Properties predicted by machine learning for real and hypothetical materials (not first-principles results)

With ML-r2SCAN on a learned potential's paths, we obtain for O vacancy migration in C10H11N3O3 [#9] (ion charge: -2, path: the easiest) a migration energy ΔE_m of 1.03 eV. Calculations on magnesium manganese fluoride (MgMn2F6) [#162] (300 K) with ML-r2SCAN+U yield an isotopically pure κ_ph of 5.7 W/m·K.